These notes report only estimates from a machine-learned model of what the named methods would give, not calculations or measurements. Some random noise has been added.

When the N-on-Si substitution at an interface site in the amorphous HfO1.22N0.52/SiGe(001) stack (remark: an idealized interface; a learned potential made the glass) is treated with ML-predicted r2SCAN, the dopant segregation energy (best interface site relative to the semiconductor interior, negative if the interface is preferred) is about -1.8 eV.
Based on ML-predicted r2SCAN, the best-site segregation energy (interface minus semiconductor interior) for one Cl atom in an interstitial position at the interface that Si(001) forms with Hf3Si2 (U3Si2 type) (remark: an idealized interface) is estimated at -3.2 eV.
In the case of Ir(111) deposited over 8.5e14 atoms/cm² of B on fluorite-type SrF2(110) (remark: this method failed a lab check: a work of adhesion's change between two substrates), the work of separation (relaxed separated slabs minus the joined interface, per unit area, with the impurity on its preferred side) from ML-predicted r2SCAN+rVV10 is 1.5 J/m2.
The ML-predicted HSE06 functional places the total vacancy-dopant binding energy for a monovacancy with two Se and two Mg substituted in its first shell in germanium (remark: all defects neutral) at 6.54 eV.
Turning to Sc(0001) bonded to ζ-Fe2N-type W2C(111) with Cr at a dose of 1.2e15 cm^-2 in between (remark: this method has passed no lab check, and failed one on pairs that react), the ML-predicted r2SCAN+rVV10 relaxed work of adhesion amounts to 4.0 J/m².
The binding energy (energy released when two neutral defects form a neutral pair) that ML-predicted HSE06 assigns to one Hf atom in an interstitial position immediately neighbouring one Nb atom in an interstitial position in ZnS (F-43m) is 2.5 eV.
